Approximate values: calculated results with some random noise added.

Note that the approximate HSE06 transition level above valence band (+2/+1) for a Sr_Hf-F_O pair in orthorhombic HfO2 (Pca21) (remark: the host may rearrange around F_O–Sr_Hf(+2); the host may rearrange around F_O–Sr_Hf(+1)) is 0.47 eV.
Turning to Pm-3m HfRu(110) on Fd-3m La2Hf2O7(110) (remark: this method failed a lab check: work of separation), the approximate r2SCAN+rVV10 work of separation amounts to 1.65 J/m².
The approximate r²SCAN vacancy formation energy for diffusion of the Sn_Pt-V_Pt complex in cubic Pt (Fm-3m, fcc) is 0.78 eV.
The approximate r²SCAN functional places the metastable transition level above valence band (+6/+5) for N on O's site next to N on O's site in anatase TiO2 (I41/amd) (remark: N_O–N_O(+6) may not be converged; a level of N_O–N_O may be missing) at 1.02 eV.
As for diffusion of the Al_Hf-V_Hf complex in orthorhombic HfO2 (Pca21, polar orthorhombic, q = -5) (remark: The guest and the vacancy have formal charges of one sign, so they may repel, and be kept together only by the definition), the migration barrier (along [0 0 1]) with approximate HSE06 comes out at about 2.33 eV.
For interstitial H next to interstitial N in monoclinic HfO2 (P21/c) (remark: the host may rearrange around H_i–N_i(-4); H_i–N_i(-4) may not be converged; H_i–N_i can rearrange into a lower defect; N_i(-3) can rearrange into a lower defect; the host may rearrange around N_i(-3); N_i can rearrange into a lower defect), approximate HSE06 gives the binding energy (positive if they attract) (H_i(-1) + N_i(-3) → H_i–N_i(-4)) as -0.2 eV.
For a Si_Ga-As_Ga pair in zinc-blende GaAs (F-43m), the transition level above valence band (+3/+2) expected from approximate r²SCAN is -0.08 eV.
